ML estimates for real and hypothetical materials

According to ML-r2SCAN, BaLaPt$_{10}$ (space group No. 47) has a real permittivity ε′ at 633 nm of -7.4.